Surrogate-model predictions for real and hypothetical materials (not calculations)

## P2₁/c XeF₃(010)/R3̄m RbLaO₂(101̄4)
ML-r2SCAN+rVV10 with HSE06 band edges results
valence band offset (XeF₃ relative to RbLaO₂): -2.08 eV

## InGa₃As₂ [I4/mmm, #139]
ML-r2SCAN results
K_0: 60 GPa

## CsKCaSnSe₄ [C2/c, #15]
ML-r2SCAN+rVV10 results
K_0: 23.0 GPa

## platinum in aluminum at 700 K
ML-r2SCAN results
free energy of solute segregation to grain boundaries: -0.56 eV